NdOF (P21/c) / ML-r²SCAN+D4 / incompressibility: 116 GPa
Ba3InN3 (P21/c) / ML-HSEsol / ΔE_f: -0.43 eV/atom
Ba3Ag2Zn4 (C2/m) / ML-DFT-r2SCAN / electrical resistivity at 300 K: 54 micro-ohm cm
a-(B2O3)0.8(La2O3)0.2 / ML-DFT-r2SCAN (remark: a learned potential made the glass) / static relative permittivity: 8.0
Rh3Au2 (1 0 1) surface (I4/mmm) / ML-DFT-r2SCAN / workfunction: 4.95 eV
Si0.0625Ge0.9375/Si0.875Sn0.125 interface, strained to Si0.71875Ge0.28125 (001) / ML-HSE06+SOC (remark: this method failed a lab check) / barrier height for electrons going from Si0.0625Ge0.9375 to Si0.875Sn0.125: -0.38 eV
K2HfO3 (Cmcm) / ML-PBE0 / ε(0): 11.1
La2Ni4As5 (Fmmm) / ML-DFT-r2SCAN / ħω_p: 3.05 eV
Y2MnRuSi2 (P-4m2) / ML-DFT-r2SCAN / modulus of rigidity (G): 65 GPa
La7SbS5 (Cmcm) / ML-r²SCAN+rVV10 / incompressibility: 74 GPa
LaCr6Ga4Pd4Rh (P1) / ML-DFT-r2SCAN / ħω_p: 1.64 eV
ScB2C16 (C2/m) / ML-DFT-r2SCAN / incompressibility: 137 GPa
a-B0.52Zr0.27Hf0.21O1.223N0.345 / ML-r²SCAN+rVV10 (remark: a learned potential made the glass) / ΔE_f: -2.67 eV/atom
LaPt5Ge2 (Pnma) / ML-DFT-r2SCAN / predicted band gap: 0.00 eV
CuTaO4 (I41md), calculated at 300 K / ML-r²SCAN+U / lattice thermal conductivity without isotope scattering: 8.6 W/mK
Ba6PdP2 (P1) / ML-DFT-r2SCAN / incompressibility: 16.2 GPa
TiMn2Al2VCu3 (Cm) / ML-DFT-r2SCAN / ΔE_f: -0.20 eV/atom
monolayer GaSe on ZrSiTe / ML-r²SCAN+rVV10 with HSE06 band edges (remark: this method failed a lab check) / n-type SBH: 1.56 eV
hexagonal ZrB2 (10-11) on top of orthorhombic Sb2Se3 (100) / ML-r²SCAN+rVV10 with HSE06 band edges (remark: this method failed a lab check) / n-type SBH: 0.52 eV
ZrO2 with a Co3Zn overlayer / ML-DFT-r2SCAN (remark: a learned potential made the glass) / unrelaxed W_sep: 1.37 J/m2
Hf6CrRu5 (Immm), (010) surface / ML-RPBE / H adsorption energy (RPBE): -0.94 eV
Cs3MnBr5 (I4/mcm) / ML-r²SCAN+U+rVV10 and HSE06 / ε(0): 6.05
MoB3 (R-3m), (20-25) surface / ML-DFT-r2SCAN / workfunction: 5.00 eV
TiCu on top of Ge (110) / ML-DFT-r2SCAN / interface energy E_int: -0.26 J/m2